Neural-network predictions for known or invented materials

junction between In0.25Al0.75As0.4375P0.5625 and Hg0.125Cd0.6875Mg0.1875Se on a (001) GaAs0.375P0.625 substrate; ML-HSE06 with spin–orbit coupling; estimated band gap of Hg0.125Cd0.6875Mg0.1875Se 1.3 eV
In0.0625Ga0.9375As/In0.9375Ga0.0625As0.875Sb0.125 on InP(001); ML-HSE06 with spin–orbit coupling; estimated band gap of In0.9375Ga0.0625As0.875Sb0.125 0.18 eV
In0.4375Al0.5625As0.875P0.125/Zn0.4375Cd0.3125Mg0.25S0.375Se0.625 on InP(001); ML-HSE06 with spin–orbit coupling; estimated band gap of Zn0.4375Cd0.3125Mg0.25S0.375Se0.625 2.3 eV
junction between In0.4375Al0.5625As0.5P0.5 and ZnMgSe (31.25% Zn) on a (001) In0.9375Ga0.0625P substrate; ML-HSE06 with spin–orbit coupling; estimated band gap of Zn0.3125Mg0.6875Se 3.0 eV
Zn0.25Cd0.75Se/CdS0.0625Se0.9375 on GaSb(001); ML-HSE06 with spin–orbit coupling; estimated band gap of CdS0.0625Se0.9375 1.4 eV
junction between ZnSTe (37.5% Te) and Zn0.9375Mg0.0625S0.3125Se0.6875 on a (001) ZnSe substrate; ML-HSE06 with spin–orbit coupling; estimated band gap of Zn0.9375Mg0.0625S0.3125Se0.6875 2.5 eV
junction between Ge and In0.0625Al0.3125Ga0.625P on a (001) Al0.75Ga0.25As substrate; ML-HSE06 with spin–orbit coupling; estimated band gap of In0.0625Al0.3125Ga0.625P 1.8 eV
junction between In0.125Al0.25Ga0.625N and InAlN (18.75% In) on a (0001) Al0.1875Ga0.8125N substrate; ML-HSE06 with spin–orbit coupling; estimated band gap of In0.1875Al0.8125N 3.8 eV
junction between GaAsSb (68.75% Sb) and MgS on a (001) InP substrate; ML-HSE06 with spin–orbit coupling; estimated band gap of MgS 4.1 eV
In0.1875Al0.8125As0.1875Sb0.8125/GaP on InAs0.8125Sb0.1875(110); ML-HSE06 with spin–orbit coupling; estimated band gap of GaP 0.24 eV
InAs/GaP on AlSb(001); ML-HSE06 with spin–orbit coupling; estimated band gap of GaP 0.28 eV
junction between Hg0.3125Zn0.6875Se0.375Te0.625 and AlSb on a (001) Zn0.0625Cd0.9375Te substrate; ML-HSE06 with spin–orbit coupling; estimated band gap of AlSb 1.1 eV
junction between MgS0.5Se0.4375Te0.0625 and Al0.25Ga0.75As0.375Sb0.625 on a (001) InP substrate; ML-HSE06 with spin–orbit coupling; estimated band gap of Al0.25Ga0.75As0.375Sb0.625 1.0 eV
junction between AlAsSb (37.5% Sb) and In0.375Ga0.625As0.5625Sb0.4375 on a (001) AlSb substrate; ML-HSE06 with spin–orbit coupling; estimated band gap of In0.375Ga0.625As0.5625Sb0.4375 0.20 eV
Si0.8125Ge0.0625Sn0.125/Si0.5625Ge0.4375 on Si0.3125Ge0.6875(001); ML-HSE06 with spin–orbit coupling; estimated band gap of Si0.5625Ge0.4375 0.8 eV
junction between AlAs and SiGe (31.25% Ge) on a (001) In0.125Ga0.875As substrate; ML-HSE06 with spin–orbit coupling; estimated band gap of Si0.6875Ge0.3125 0.7 eV